Q: What does ML-r2SCAN give for amorphous Ge28P44Te28 (remark: a learned potential made the glass)?
A: The low-frequency dielectric constant is 21.4.

Task: estimate the ML-r2SCAN result for amorphous Zr74P26 oxide (remark: a learned potential made the glass).
Answer: low-frequency dielectric constant 16.3